Task: estimate the ML-r²SCAN+rVV10 with HSE06 band edges result for the cubic GeTe(100)/K₂O(110) interface.
Answer: conduction band offset Ec(GeTe) − Ec(K₂O) -1.00 eV

Task: estimate the ML-r²SCAN+rVV10 with HSE06 band edges result for the Ge(100)/CdTe(110) interface.
Answer: conduction band offset Ec(Ge) − Ec(CdTe) 0.39 eV

Q: What does ML-r²SCAN+rVV10 with HSE06 band edges give for the RbCl(100)/CaMg₂N₂(0001) interface?
A: The conduction band offset Ec(RbCl) − Ec(CaMg₂N₂) is -1.29 eV.

Task: estimate the ML-r²SCAN+rVV10 with HSE06 band edges result for the Sb₂Te₂Se(0001)/BaO(100) interface.
Answer: conduction band offset Ec(Sb₂Te₂Se) − Ec(BaO) -2.70 eV

Q: What does ML-r²SCAN+rVV10 with HSE06 band edges give for the ZnGa₂O₄(111)/TlBiS₂(101̄4) interface?
A: The conduction band offset Ec(ZnGa₂O₄) − Ec(TlBiS₂) is 1.61 eV.

Q: What does ML-r²SCAN+rVV10 with HSE06 band edges give for the LaTaO₄(001)/CaO(100) interface?
A: The conduction band offset Ec(LaTaO₄) − Ec(CaO) is -0.96 eV.

Task: estimate the ML-r²SCAN+rVV10 with HSE06 band edges result for the ZnTe(111)B/Li₃TaO₄(001) interface.
Answer: conduction band offset Ec(ZnTe) − Ec(Li₃TaO₄) -0.77 eV

Task: estimate the ML-r²SCAN+rVV10 with HSE06 band edges result for the Cu₂ZnGeTe₄(100)/BaZrO₃(100) interface.
Answer: conduction band offset Ec(Cu₂ZnGeTe₄) − Ec(BaZrO₃) -2.41 eV

Q: What does ML-r²SCAN+rVV10 with HSE06 band edges give for the Rb₂HgO₂(001)/FeSi(100) interface?
A: The conduction band offset Ec(Rb₂HgO₂) − Ec(FeSi) is 0.40 eV.

Task: estimate the ML-r²SCAN+rVV10 with HSE06 band edges result for Pnnm CaCl2(010) on R3m BaTiO3(11-20).
Answer: conduction band offset Ec(CaCl₂) − Ec(BaTiO₃) 3.07 eV

Q: What does ML-r²SCAN+rVV10 with HSE06 band edges give for the BiCuS₂(001)/NaAu(100) (Pm3̄m) interface?
A: The conduction band offset Ec(BiCuS₂) − Ec(NaAu) is -0.32 eV.

Q: What does ML-r²SCAN+rVV10 with HSE06 band edges give for the LiCoO₂(0001)/GaSb(110) interface?
A: The conduction band offset Ec(LiCoO₂) − Ec(GaSb) is 2.38 eV.

Task: estimate the ML-r²SCAN+rVV10 with HSE06 band edges result for the RuIn₃(101)/rhombohedral Ga₂O₃(011̄2) interface, lattice match 2.
Answer: conduction band offset Ec(RuIn₃) − Ec(Ga₂O₃) -0.65 eV

Q: What does ML-r²SCAN+rVV10 with HSE06 band edges give for the ZnFe₂O₄(110)/Te₂SO₇(010) interface?
A: The conduction band offset Ec(ZnFe₂O₄) − Ec(Te₂SO₇) is 0.37 eV.

Q: What does ML-r²SCAN+rVV10 with HSE06 band edges give for the SnO₂(101)/monoclinic BiVO₄(010) interface?
A: The conduction band offset Ec(SnO₂) − Ec(BiVO₄) is -0.88 eV.

Q: What does ML-r²SCAN+rVV10 with HSE06 band edges give for I-42d AgInS2(101) on R-3m Sr2NBr(0001), fit 2?
A: The conduction band offset Ec(AgInS₂) − Ec(Sr₂NBr) is -1.66 eV.

Task: estimate the ML-r²SCAN+rVV10 with HSE06 band edges result for the BiOCl(001)/SrZrN₂(101̄4) interface.
Answer: conduction band offset Ec(BiOCl) − Ec(SrZrN₂) -1.35 eV

Task: estimate the ML-r²SCAN+rVV10 with HSE06 band edges result for the Ca₂SiO₄(110)/MoSe₂(0001) interface.
Answer: conduction band offset Ec(Ca₂SiO₄) − Ec(MoSe₂) 3.42 eV

Task: estimate the ML-r²SCAN+rVV10 with HSE06 band edges result for the Ag₃AsS₄(010)/Ca₃AsN(110) interface, lattice match 3.
Answer: conduction band offset Ec(Ag₃AsS₄) − Ec(Ca₃AsN) -1.14 eV

Q: What does ML-r²SCAN+rVV10 with HSE06 band edges give for I4mm Pb2ZrTiO6(110) [perovskite (100)] on F-43m ScPdSb(100)?
A: The conduction band offset Ec(Pb₂ZrTiO₆) − Ec(ScPdSb) is -0.09 eV.

Q: What does ML-r²SCAN+rVV10 with HSE06 band edges give for the BiOCl(001)/CuInO₂(011̄2) interface?
A: The conduction band offset Ec(BiOCl) − Ec(CuInO₂) is -1.01 eV.

Task: estimate the ML-r²SCAN+rVV10 with HSE06 band edges result for the SrZnF₄(112)/YVO₄(100) interface.
Answer: conduction band offset Ec(SrZnF₄) − Ec(YVO₄) 1.47 eV

Task: estimate the ML-r²SCAN+rVV10 with HSE06 band edges result for the Si(100)/cubic CdS(110) interface.
Answer: conduction band offset Ec(Si) − Ec(CdS) 0.51 eV

Q: What does ML-r²SCAN+rVV10 with HSE06 band edges give for the Sb₂Te₃(0001)/InGaN₂(010) [wurtzite (10-10)] interface?
A: The conduction band offset Ec(Sb₂Te₃) − Ec(InGaN₂) is -0.45 eV.

Task: estimate the ML-r²SCAN+rVV10 with HSE06 band edges result for the CsF(100)/monoclinic ZrO₂(111̄) interface.
Answer: conduction band offset Ec(CsF) − Ec(ZrO₂) 0.67 eV

Q: What does ML-r²SCAN+rVV10 with HSE06 band edges give for the Ge₂ON₂(110)/tetragonal ZrO₂(001) interface?
A: The conduction band offset Ec(Ge₂ON₂) − Ec(ZrO₂) is -0.26 eV.

Q: What does ML-r²SCAN+rVV10 with HSE06 band edges give for the ZnAl₂O₄(110)/SrF₂(110) interface, lattice match 2?
A: The conduction band offset Ec(ZnAl₂O₄) − Ec(SrF₂) is -0.54 eV.

Task: estimate the ML-r²SCAN+rVV10 with HSE06 band edges result for the MgTi₂O₅(001)/Cd₂GeAs₄(100) interface.
Answer: conduction band offset Ec(MgTi₂O₅) − Ec(Cd₂GeAs₄) 0.82 eV

Q: What does ML-r²SCAN+rVV10 with HSE06 band edges give for the Cu₂CdGeTe₄(001)/ScTaO₄(010) interface?
A: The conduction band offset Ec(Cu₂CdGeTe₄) − Ec(ScTaO₄) is -1.73 eV.

Task: estimate the ML-r²SCAN+rVV10 with HSE06 band edges result for the SrTiO₃(100)/BaZrO₃(110) interface.
Answer: conduction band offset Ec(SrTiO₃) − Ec(BaZrO₃) -1.00 eV

Q: What does ML-r²SCAN+rVV10 with HSE06 band edges give for the BaS(100)/Al₄CO₄(110) interface?
A: The conduction band offset Ec(BaS) − Ec(Al₄CO₄) is -1.29 eV.

Task: estimate the ML-r²SCAN+rVV10 with HSE06 band edges result for the BiF₃(100)/rhombohedral MoS₂(0001) interface.
Answer: conduction band offset Ec(BiF₃) − Ec(MoS₂) 1.35 eV